Please note that all values here are machine-learned estimates of the indicated method's results, not actual calculations or measurements. Some random noise has been added.

This section concerns an interface between La5Si3 and Ge(001) containing Al occupying one Ge site (remark: an idealized interface), whose segregation energy (energy change on moving the dopant from inside the semiconductor to its most stable interface site) in ML-r2SCAN is -0.7 eV.
In this work, the relaxed work of separation (cost per unit area of detaching the film, with the impurity on the more favourable face) for the interface between Cd(0001) and B-ended Ta2B(001) (CuAl2 structure) containing 11.0 atoms/nm² of B (remark: not checked against measurements) at the ML-r2SCAN level is about 0.98 J/m2.
The pair binding energy (energy of the isolated neutral defects minus that of the neutral pair) obtained with ML-HSE06 for a pair of adjacent defects in monolayer WS2 comprising Pd occupying one W site and the La-on-W substitution is 1.48 eV.
For the relaxed work of separation (impurity left on the energetically preferred surface) of an overlayer of Bi(0001) on MgB-ended aluminium diboride-type MgB2(10-14) with an amount of F equivalent to 2.00 ML at the buried interface (remark: not checked against measurements), ML-r2SCAN yields about 0.01 J/m2.
The ML-r2SCAN value of the relaxed work of separation (impurity left on the energetically preferred surface) for an interface holding C at a coverage of 0.40 ML between Hf(0001) and LiCl(001) (rock salt structure) (remark: not checked against measurements) is 0.3 J/m2.
Property: segregation energy (minimum dopant energy over interface sites minus its energy within the semiconductor); system: one Ag atom in an interstitial position in the interfacial region of Ru/Si(110) (remark: an idealized interface); ML-r2SCAN value: -1.7 eV.
The entry for the 1NN complex of substitutional In on the Al site with the Ti interstitial in Al2O3 (R-3c) records the ML-HSE06 binding energy (cost of moving the two defects far apart, all species neutral) as 1.3 eV.
Property: association energy (energy released on pairing, with all species neutral); system: Sb occupying one Ge site in the first coordination shell of substitutional N on the Ge site in germanium; ML-HSE06 value: 1.4 eV.
Here the work of separation (relaxed separated slabs minus the joined interface, per unit area, with the impurity on its preferred side) for an overlayer of Cu(111) on lithium metasilicate-type Li2SiO3(100) with S at a coverage of 1/2 ML at the buried interface (remark: this method failed a lab check: a work of adhesion's change between two substrates) is given by ML-r2SCAN+rVV10 as about 0.3 J/m².
[ML-r2SCAN] The impurity-modified work of separation for Ni(111)/monoclinic tungsten trioxide-type WO3(010) with an amount of S equivalent to 2/3 ML between film and substrate (remark: not checked against measurements) is 0.06 J/m2.
We report the ML-r2SCAN+rVV10 relaxed separation work (lower of the values for leaving the impurity on the film or on the substrate) for rhombohedral perovskite-type LaAlO3(11-20) covered first with 1.1e15 H atoms per square centimetre and then with TiN(001) (remark: this method failed a lab check: a work of adhesion's change between two substrates) as 0.4 J/m².
For a system consisting of W occupying one Ge site and interstitial Ta on neighbouring sites in germanium, the ML-HSE06 binding energy (drop in energy from two distant neutral defects to one neutral pair) is 2.42 eV.
For the relaxed work of separation (impurity left on the energetically preferred surface) for MoSi2(001) (molybdenum disilicide structure) covered first with N at a dose of 7.3e14 cm^-2 and then with Al(111) (remark: not checked against measurements), the ML-r2SCAN value is 1.25 J/m2.
The ML-HSE06 result for the pair dissociation energy (energy needed to split the neutral pair into isolated neutral defects) of a single Pt atom replacing Si immediately neighbouring an extra Li atom between lattice sites in SiGe (F-43m) is about 1.4 eV.
With the ML-HSE06 functional, the neutral-pair binding energy (positive when the pair is more stable than its separate neutral parts) for SiGe (F-43m) with a single vanadium atom replacing Ge sitting right next to S substituting for Ge works out to 1.0 eV.
